Surrogate-model predictions

Compound  Case  Method  Remark  Result
3C-SiC  Si-vacancy-assisted migration of Si-site Sn, q = 0  ML-estimated DFT-r2SCAN  -  migration barrier 5.51 eV
baddeleyite-type HfO2  Ba-for-Hf substitution next to a Na-for-Hf substitution  ML-DFT-HSE06  shallow levels aren't counted  E_c − ε(3-/5-) 3.01 eV